Surrogate-model predictions

At the ML-estimated HSE06 level, Hf on Ti's site next to interstitial vanadium (V, which isn't a vacancy) in anatase TiO2 in I41/amd (remark: shallow levels aren't counted) shows a transition level above valence band (+1/0) of 3.41 eV.